# Output of a DFT surrogate for materials that may not exist (not simulated directly)

We ran ML-r2SCAN+rVV10 on YTc2Si [Cmcm] and found that its plasma energy is 3.43 eV.
When an isolated O solute atom in Al is calculated with ML-DFT-r2SCAN, the dissolution energy from the elemental solute is -2.05 eV.
When monoclinic Pb2CaO(SeO3)2ClF [No. 4] is calculated with ML-DFT-HSE06, the high-frequency relative permittivity is 3.50.
When the (102) surface of Ba5Hg15P12F4 [P1] (from the bulk band edges) is calculated with ML-DFT-HSE06, the ionisation energy is 4.56 eV.
We ran ML-r2SCAN+rVV10 on a Tl (0001)/SrO (110) (rock salt type) stack (remark: this method failed a lab check) and found that its W_sep is 0.92 J m-2.
We ran ML-r2SCAN+D3 on amorphous Si27S73 (remark: a learned potential made the glass) and found that its predicted energy gap excluding band tails is 3.06 eV.
When the (10-11) face of rhombohedral Hf2Ta5W6 intermetallic [No. 166] is calculated with ML-DFT-r2SCAN, the WF is 3.77 eV.
When a Mg (0001)/CaF2 (111) (fluorite type) stack is calculated with ML-r2SCAN+rVV10 (remark: this method failed a lab check), the W_sep is 0.30 J m-2.
When Mg11Ga4Hg6S23 [P21/c] is calculated with ML-r2SCAN+rVV10, the electron band mass is 0.29 m_0.
We ran ML-HSE06, on the structure from r2SCANh on orthorhombic silver cobalt platinum oxide AgCoPtO4 [No. 74] and found that its high-frequency dielectric constant (HSE06) is 6.86.
We ran ML-DFT-r2SCAN on Ca2MnZn2As2O2 [I4/mmm] and found that its αV/3 at 300 K is 16.4 10⁻⁶/K.
We ran ML-r2SCAN+rVV10 on InAsSe3 [C2/m] and found that its G is 11.3 GPa.
When tetragonal Ga4CAs2Te (102) [No. 121] is calculated with ML-r2SCAN+rVV10, the ionisation energy is 5.15 eV.
We ran ML-DFT-r2SCAN on trigonal Sc4Sn2BN [No. 164] and found that its plasma energy is 4.36 eV.
We ran ML-r2SCAN+D3 on Ge18Se31S51 glass (remark: a learned potential made the glass) and found that its predicted energy gap excluding band tails is 2.12 eV.
We ran an ML model of a learned potential on 32.8Al2O3·21.8Y2O3·31.9SiO2·13.4La2O3 glass and found that its mass density is 4.11 g cm⁻³.